Estimated by a model fitted to DFT

* YSi (010)/Ru (10-10) interface: surrogate r2SCAN+rVV10 work of separation W_sep 4.17 J m⁻²
* MgAu (111)/Ni (100) interface: surrogate r2SCAN+rVV10 work of separation W_sep 2.98 J m⁻²
* AgI (110)/cubic LaAlO3 (110) interface: surrogate r2SCAN+rVV10 work of separation W_sep 0.48 J m⁻²
* PdGa (110)/ScPd3 (110) interface: surrogate r2SCAN+rVV10 work of separation W_sep 3.77 J m⁻²
* Fm-3m ErSb(100) on Pm-3m LaCd(110): surrogate r2SCAN+rVV10 work of separation W_sep 1.44 J m⁻²
* GaGeTe (0001)/BaO2H2 (001) interface: surrogate r2SCAN+rVV10 work of separation W_sep 0.28 J m⁻²
* Hf (10-11)/Fe4N (110) interface: surrogate r2SCAN+rVV10 work of separation W_sep 3.99 J m⁻²
* NbP (101)/KNO3 (11-20) interface: surrogate r2SCAN+rVV10 (remark: this method failed a lab check: work of separation) work of separation W_sep 0.96 J m⁻²
* C2/m ZnV2O6(001) on I4/mmm Li2CN2(101): surrogate r2SCAN+rVV10 work of separation W_sep 1.12 J m⁻²
* TaP (101)/MgO (100) interface: surrogate r2SCAN+rVV10 (remark: this method failed a lab check: work of separation) work of separation W_sep 0.57 J m⁻²
* Fd-3m LaRh2(111) on P-6m2 MoC(10-10): surrogate r2SCAN+rVV10 work of separation W_sep 3.47 J m⁻²
* Pm-3m LiTl(111) on Fm-3m Cu(111): surrogate r2SCAN+rVV10 work of separation W_sep 1.84 J m⁻²
* Hf2Si (211)/Li3Sb (100) interface: surrogate r2SCAN+rVV10 (remark: this method failed a lab check: work of separation) work of separation W_sep 1.61 J m⁻²
* Ag (100)/K3As (10-10) interface: surrogate r2SCAN+rVV10 (remark: this method failed a lab check: work of separation) work of separation W_sep 0.59 J m⁻²
* PdCoO2 (0001)/monoclinic MoO2 (10-1) interface: surrogate r2SCAN+rVV10 work of separation W_sep 2.67 J m⁻²
* RuAl (110)/HfC (100) interface: surrogate r2SCAN+rVV10 work of separation W_sep 3.11 J m⁻²